Machine-learning estimates, not calculations

{"formula": "face-centered cubic rhodium (111)/monoclinic bismuth disulfide (10-1)", "xc": "ML-r2SCAN+rVV10", "remark": "this method failed a lab check: work of separation", "work of separation W_sep [J/m2]": 2.45}
{"formula": "P6/mmm LaGa2(10-11) on Fd-3m Si(100)", "xc": "ML-r2SCAN+rVV10", "remark": "this method failed a lab check: work of separation", "work of separation W_sep [J/m2]": 1.88}
{"formula": "A15 tungsten (110)/tetragonal tribarium silicate (001)", "xc": "ML-r2SCAN+rVV10", "remark": "this method failed a lab check: work of separation", "work of separation W_sep [J/m2]": 1.47}
{"formula": "cubic LaMg (110)/bixbyite-type praseodymium(III) oxide (110)", "xc": "ML-r2SCAN+rVV10", "remark": "this method failed a lab check: work of separation", "work of separation W_sep [J/m2]": 1.5}
{"formula": "TiO2-terminated barium titanate (001)/silver (001) interface", "xc": "ML-r2SCAN+rVV10", "remark": "this method failed a lab check: a work of adhesion's change between two substrates", "work of separation W_sep [J/m2]": 1}
{"formula": "cubic vanadium nitride (100)/monoclinic CuAl (10-1)", "xc": "ML-r2SCAN+rVV10", "work of separation W_sep [J/m2]": 1.35}
{"formula": "zircon terbium vanadate (110)/rhombohedral Y6WO12 (01-12)", "xc": "ML-r2SCAN+rVV10", "work of separation W_sep [J/m2]": 1.78}
{"formula": "cubic strontium titanate (100)/cubic silicon (111)", "xc": "ML-r2SCAN+rVV10", "work of separation W_sep [J/m2]": 1.5}
{"formula": "inverse perovskite Ti3InN (110)/cubic barium stannate (100)", "xc": "ML-r2SCAN+rVV10", "remark": "this method failed a lab check: work of separation", "work of separation W_sep [J/m2]": 3.7}
{"formula": "I4/mmm Gd2BiO2(101) on Fm-3m Al(110)", "xc": "ML-r2SCAN+rVV10", "work of separation W_sep [J/m2]": 1.21}
{"formula": "C49 hafnium digermanide (021)/orthorhombic Ta3S2 (010)", "xc": "ML-r2SCAN+rVV10", "work of separation W_sep [J/m2]": 0.46}
{"formula": "monoclinic Cu6Sn5 (110)/orthorhombic distrontium germanide (001)", "xc": "ML-r2SCAN+rVV10", "remark": "this method failed a lab check: work of separation", "work of separation W_sep [J/m2]": 1.5}
{"formula": "Pbam Y4C5(010) on Pmc21 AlInN2(010) [wurtzite (10-10)]", "xc": "ML-r2SCAN+rVV10", "remark": "this method failed a lab check: work of separation", "work of separation W_sep [J/m2]": 2.29}
{"formula": "dimolybdenum boride (101)/titanium (0001) interface", "xc": "ML-r2SCAN+rVV10", "remark": "this method has passed no lab check, and failed one on pairs that react", "work of separation W_sep [J/m2]": 5.17}
{"formula": "barium oxide (001)/lanthanum (001) interface", "xc": "ML-r2SCAN+rVV10", "remark": "this method failed a lab check: a work of adhesion's change between two substrates", "work of separation W_sep [J/m2]": 0.99}
{"formula": "anti-ThCr2Si2-type Gd2BiO2 (101)/tetragonal TiGa3 (112)", "xc": "ML-r2SCAN+rVV10", "work of separation W_sep [J/m2]": 1.36}